A machine-learned model estimated all of the following values to approximate the stated functional; they are not calculations or measurements. Some random noise has been added.

Surrogate HSE06 predicts the binding energy (positive if they attract) (between neutral defects) for Mg on La's site next to interstitial S in rhombohedral LaAlO3 (R-3c) to be about 2.7 eV.
Here the binding energy (positive if they attract) (between neutral defects) for Ba on Ti's site next to interstitial Cl in rutile TiO2 (P42/mnm) is given by surrogate HSE06 as about 1.8 eV.
Q: What is the surrogate HSE06 binding energy for neutral defects (positive means attraction) for Sb on Ga's site next to interstitial Cr in zinc-blende GaP (F-43m)? A: about 0.8 eV.
For the Br$_{\mathrm{O}}$–Re$_{\mathrm{Sc}}$ center in cubic Sc$_{2}$O$_{3}$ (Ia$\bar{3}$), surrogate HSE06 gives the binding energy (positive if they attract) (between neutral defects) as 0.8 eV.
The predicted E$_{b}$ (neutral defects, positive if bound) for Ni on Al's site next to interstitial Zn in wurtzite AlN (P63mc), using surrogate HSE06, is 3.3 eV.
